Estimated by a model fitted to DFT

compound  theory  remark  work of separation [J m⁻²]
Fm-3m K2PtCl6(111)/P-3m1 MgO2H2(0001) stack  estimated r2SCAN+rVV10  -  0.36
P6_3/mmc Ti(0001)/C2/c MgGeO3(110) stack  estimated r2SCAN+rVV10  this method failed a lab check: work of separation  2.66
Pm-3m ZrIr3(100)/R-3c LaAlO3(01-12) stack  estimated r2SCAN+rVV10  this method failed a lab check: work of separation  1.78
P63/mmc Tc(0001) on R-3 YI3(0001)  estimated r2SCAN+rVV10  this method failed a lab check: work of separation  0.55